| Crystal | Space group | Functional | Optical dielectric constant (real part, 633 nm) |
|---|---|---|---|
| calcium gold silicide (CaAu2Si2) | P4/nmm | ML-DFT-r2SCAN | -4.1 |
| Al4YAu5 intermetallic | P4/mmm | ML-DFT-r2SCAN | -11.2 |
| Ba2Zn7CuPd intermetallic | P-4m2 | ML-DFT-r2SCAN | -11.9 |
| Ti4Zn2Ni3Sb3Pt4 | P4mm | ML-DFT-r2SCAN | 9.9 |